ML-r²SCAN with HSE06 band edges gives V on Nb's site in Ba2GaNbO6 in Fm-3m (in the growth that favours it most) (remark: further charges may be stable) a formation energy with Fermi level at valence band top (charge +2) of -0.35 eV.

ML-DFT (r2SCAN) predicts that SnSi5 in P1, no. 1 has an elastic constant (C66) of 60.7 GPa.